These calculated values have been blurred a little, so none is exact

Q: What does approximate HSE06 give for the Mg$_\text{Hf}$-N$_\text{O}$ complex in ferroelectric orthorhombic HfO$_{2}$ (remark: the host may rearrange around Mg_Hf–N_O(+5); Mg_Hf–N_O(+5) may not be converged)?
A: The (+5/+3) level relative to the valence band maximum is 0.55 eV.